Hf-terminated SrHfO₃ (010) covered by Os (0001) by ML-r2SCAN+rVV10 with HSE06 band edges → electron barrier height 2.73 eV
TlInBi (space group Cmcm) by ML-r2SCAN+rVV10 → bare plasma frequency ωpl 6.22 eV
HfSiO₄ with a CuTa overlayer by ML-r2SCAN (remark: a learned potential made the glass) → work of separation with slabs frozen at the interface geometry 1.09 J/m2
MgTiUO₆ (magnesium titanium uranium oxide) (space group P-31c, #163), neutral V_O defect, O-rich by ML-HSE06 → ΔEf 3.77 eV